Machine-learning estimates, not calculations

crystal	theory	remark	result
Pb(001) on WO3(001) (monoclinic tungsten trioxide structure)	ML-predicted r2SCAN+rVV10	this method failed a lab check: a work of adhesion's change between two substrates	interfacial cleavage energy 0.6 J/m²
rhombohedral HgIn(10-14) deposited on rhombohedral Ti8C5(01-15)	ML-predicted r2SCAN+rVV10	-	work of separation (WoS) 2.3 J/m²
face-centered cubic Al(100) deposited on rhombohedral KLaTe2(0001)	ML-predicted r2SCAN+rVV10	this method failed a lab check: work of separation	work of separation (WoS) 0.2 J/m²
cubic Yb(111) deposited on rhombohedral RbLuSe2(10-14)	ML-predicted r2SCAN+rVV10	this method failed a lab check: work of separation	work of separation (WoS) 0.7 J/m²
tetragonal Zr5Te4(100) deposited on cubic K2SiF6(110)	ML-predicted r2SCAN+rVV10	this method failed a lab check: work of separation	work of separation (WoS) 0.3 J/m²
cubic Laves phase MgCu2(100) deposited on tetragonal Hf3Ge(100)	ML-predicted r2SCAN+rVV10	-	work of separation (WoS) 3 J/m²
rock-salt NbN(100) deposited on hexagonal AlB2(0001)	ML-predicted r2SCAN+rVV10	-	work of separation (WoS) 3.1 J/m²
Pt3Sn(111) in contact with cuprite-structured Cu2O(111)	ML-predicted r2SCAN+rVV10	this method failed a lab check: a work of adhesion's change between two substrates	interfacial cleavage energy 2.3 J/m²
orthorhombic PbO(100) deposited on hexagonal CaIn2P2(0001)	ML-predicted r2SCAN+rVV10	-	work of separation (WoS) 0.5 J/m²
F-43m InAs(100) on Fm-3m PbF2(110)	ML-predicted r2SCAN+rVV10	-	work of separation (WoS) 0.7 J/m²
hexagonal ScB2(0001) deposited on monoclinic InGa3N4(010) [wurtzite (11-20)]	ML-predicted r2SCAN+rVV10	this method failed a lab check: work of separation	work of separation (WoS) 3.2 J/m²
tetragonal CoSn2(100) deposited on cubic GaN(111)A	ML-predicted r2SCAN+rVV10	this method failed a lab check: work of separation	work of separation (WoS) 2.3 J/m²
monoclinic TiO(001) deposited on hexagonal YCu5(11-21)	ML-predicted r2SCAN+rVV10	-	work of separation (WoS) 2.3 J/m²
I4/m Nb4N5(100) on P63/mmc Ta3AlC2(0001)	ML-predicted r2SCAN+rVV10	-	work of separation (WoS) 3.8 J/m²
cubic ZrMo2(100) deposited on rhombohedral KPrO2(10-14)	ML-predicted r2SCAN+rVV10	this method failed a lab check: work of separation	work of separation (WoS) 1.3 J/m²
CoAl(110) in contact with ruthenium diboride-structured RuB2(110)	ML-predicted r2SCAN+rVV10	this method has passed no lab check, and failed one on pairs that react	interfacial cleavage energy 4.2 J/m²
rhombohedral B6P(01-12) deposited on 1:2 ordered perovskite Ba3MgNb2O9(0001)	ML-predicted r2SCAN+rVV10	-	work of separation (WoS) 1.7 J/m²
cubic NbO(100) deposited on cubic BaO(100)	ML-predicted r2SCAN+rVV10	this method failed a lab check: work of separation	work of separation (WoS) 1.5 J/m²
tetragonal ZrSiSe(001) deposited on cubic SrCl2(111)	ML-predicted r2SCAN+rVV10	this method failed a lab check: work of separation	work of separation (WoS) 0.2 J/m²
tetragonal CoSn2(101) deposited on cubic CaSe(100)	ML-predicted r2SCAN+rVV10	this method failed a lab check: work of separation	work of separation (WoS) 0.4 J/m²
cubic Cs2SnCl6(100) deposited on cubic KCl(100)	ML-predicted r2SCAN+rVV10	-	work of separation (WoS) 0.2 J/m²
Im-3m Ta(100) on Fd-3m C(100)	ML-predicted r2SCAN+rVV10	this method failed a lab check: work of separation	work of separation (WoS) 6.1 J/m²
I4/mcm W2B(211) on P42/mnm GeO2(110)	ML-predicted r2SCAN+rVV10	this method failed a lab check: work of separation	work of separation (WoS) 1.9 J/m²
cubic Co2MnSi(111) deposited on PuBr3-type DyCl3(001)	ML-predicted r2SCAN+rVV10	this method failed a lab check: work of separation	work of separation (WoS) 0.9 J/m²
face-centered cubic Pd(111) deposited on orthorhombic Nb2C(100)	ML-predicted r2SCAN+rVV10	-	work of separation (WoS) 4.3 J/m²
body-centered cubic W(110) deposited on antifluorite Be2C(111)	ML-predicted r2SCAN+rVV10	this method failed a lab check: work of separation	work of separation (WoS) 1.9 J/m²
Fm-3m NdTe(100) on I4/m Nb5Se4(100)	ML-predicted r2SCAN+rVV10	-	work of separation (WoS) 0.5 J/m²
I41/amd YSi2(001) on Pnnm CrB4(101)	ML-predicted r2SCAN+rVV10	-	work of separation (WoS) 2.3 J/m²
orthorhombic Ti3B4(001) deposited on Chevrel-phase Mo3Te4(10-11)	ML-predicted r2SCAN+rVV10	-	work of separation (WoS) 2.2 J/m²
rhombohedral LiPb(11-20) deposited on D8m W5Si3(110)	ML-predicted r2SCAN+rVV10	-	work of separation (WoS) 2.1 J/m²
Ti(0001) in contact with orthorhombic perovskite-structured LaInO3(001)	ML-predicted r2SCAN+rVV10	this method failed a lab check: a work of adhesion's change between two substrates	interfacial cleavage energy 4.2 J/m²
tetragonal Zr5Te4(100) deposited on orthorhombic CdP2(100)	ML-predicted r2SCAN+rVV10	this method failed a lab check: work of separation	work of separation (WoS) 0.4 J/m²